Output of a DFT surrogate for real and hypothetical materials (not calculations):

Crystal, Symmetry, Case, Functional, Tunnelling percent of conductivity
Ag3AsS4, No. 121, at T = 300 K, ML-r2SCAN, 40
ZrSi2O6, C2/c, at 300 K, ML-r2SCAN, 4
Li2Ti2VN5, No. 5, at T = 300 K, ML-r2SCAN, 12
AgAsSO6, No. 149, at T = 300 K, ML-r2SCAN, 5